formula, symmetry, system, theory, E_vac − E_CBM [eV]
YInTeS, R3m, "(11-20)-oriented surface, from the bulk band edges", ML-HSE, 3.10